Properties predicted by machine learning for real and hypothetical materials (not first-principles results).

Task: estimate the ML-DFT (r2SCAN) result for a monoclinic SrHfBeZnTe5(100) slab (P2).
Answer: ionization energy 5.27 eV

Q: What does ML-r2SCAN+rVV10 give for the (001) surface of PtInS4 (P-1)?
A: The ionization energy is 5.86 eV.

Q: What does ML-DFT (r2SCAN) give for the (110) surface of SrO (F-43m)?
A: The ionization energy is 3.33 eV.

Task: estimate the ML-r2SCAN+U result for the (100) surface of AlFeO3 (C2/c).
Answer: ionization energy 6.40 eV